Output of a DFT surrogate for possibly hypothetical materials

When W on Nb's site in Ca3Al3NbSi2O14 [P321] is calculated with ML-r²SCAN with HSE06 band edges (remark: further charges may be stable), the trap level Et − Ev (−1/0) is 4.91 eV.
We ran ML-HSE06 on Cr_Al in ordered AlSb₀.₅As₀.₅ [I-42d] (remark: further charges may be stable) and found that its trap level Et − Ev (−1/0) is 0.81 eV.
When Te_O in Mg₂BaGe₃O₉ [P-1] is calculated with ML-DD-RSH-CAM (remark: further charges may be stable), the trap level Et − Ev (−1/0) is 6.15 eV.
We ran ML-DD-RSH-CAM on In_Cu in barium copper sulfur fluoride [P4/nmm] (remark: further charges may be stable) and found that its trap level Et − Ev (−1/0) is 3.01 eV.
We ran ML-DD-RSH-CAM on Li_Mg in MgCaGe [Pnma] (remark: further charges may be stable) and found that its trap level Et − Ev (−1/0) is 0.00 eV.
We ran ML-r²SCAN with HSE06 band edges on Sb_Te in tellurium trioxide [R-3c] (remark: further charges may be stable) and found that its trap level Et − Ev (−1/0) is 1.08 eV.
We ran ML-HSE06 on C_As in BiIr₂Ti₂As [Pm] (remark: further charges may be stable) and found that its trap level Et − Ev (−1/0) is 0.24 eV.
When P_S in niobium trisulfide [P-1] is calculated with ML-HSE06 (remark: further charges may be stable), the trap level Et − Ev (−1/0) is 0.93 eV.
We ran ML-DD-RSH-CAM on Sb_Se in Ge₄Se₉ [Pca2₁] (remark: further charges may be stable) and found that its trap level Et − Ev (−1/0) is 2.04 eV.
We ran ML-r²SCAN with HSE06 band edges on Ce_Ta in TaBaF₇ [Pa-3] (remark: further charges may be stable) and found that its trap level Et − Ev (−1/0) is 2.61 eV.
We ran ML-HSE06 on I on Te's site in WMoTe2Se2 [P-6m2] (remark: further charges may be stable) and found that its trap level Et − Ev (−1/0) is 1.32 eV.
When substitutional vanadium on the Al site in aluminum oxide [R-3c] is calculated with ML-r²SCAN with HSE06 band edges (remark: further charges may be stable), the trap level Et − Ev (−1/0) is 5.33 eV.
When V_H in CdC₄N₂H₄Cl₂ [C2/m] is calculated with ML-HSE06 (remark: further charges may be stable), the trap level Et − Ev (−1/0) is 3.59 eV.
When Al_Si in Mg₂Si₂As₃P [C2] is calculated with ML-HSE06 (remark: further charges may be stable), the trap level Et − Ev (−1/0) is 0.06 eV.
When S_Te in Sn₂Cd₂GeTe₃SeS [P3m1] is calculated with ML-DD-RSH-CAM (remark: further charges may be stable), the trap level Et − Ev (−1/0) is 0.99 eV.
When Sb on Ge's site in Hg2Ge2AsP3 [C2] is calculated with ML-r²SCAN with HSE06 band edges (remark: further charges may be stable), the trap level Et − Ev (−1/0) is 0.77 eV.
We ran ML-r²SCAN+rVV10 with HSE06 band edges on Ba on Se's site in HgCd2Se3 [Cc] (remark: further charges may be stable) and found that its trap level Et − Ev (−1/0) is 1.18 eV.
When Ta_As in AlZnGeAs₃ [Cm] is calculated with ML-r²SCAN with HSE06 band edges (remark: further charges may be stable), the trap level Et − Ev (−1/0) is 0.47 eV.
When substitutional vanadium on the Sn site in ordered Sn₀.₇₅Ge₀.₂₅O₂ [Immm] is calculated with ML-r²SCAN with HSE06 band edges (remark: further charges may be stable), the trap level Et − Ev (−1/0) is 2.82 eV.
When As_Te in iron ditelluride [Pnnm] is calculated with ML-HSE06 (remark: further charges may be stable), the trap level Et − Ev (−1/0) is 0.12 eV.
When N_Al in ordered Sc₀.₁₂₅Al₀.₈₇₅N [Cm] is calculated with ML-HSE06 (remark: further charges may be stable), the trap level Et − Ev (−1/0) is 2.79 eV.
When Ge on As's site in MgAs2 [I4122] is calculated with ML-r²SCAN with HSE06 band edges (remark: further charges may be stable), the trap level Et − Ev (−1/0) is 0.58 eV.
We ran ML-r²SCAN with HSE06 band edges on Ge_Ag in PdAg₃YO₄ [P2₁] (remark: further charges may be stable) and found that its trap level Et − Ev (−1/0) is 1.66 eV.
When I_Te in ordered Sr₀.₅Ca₀.₅Te₂ [P4/nbm] is calculated with ML-r²SCAN+rVV10 with HSE06 band edges (remark: further charges may be stable), the trap level Et − Ev (−1/0) is 0.23 eV.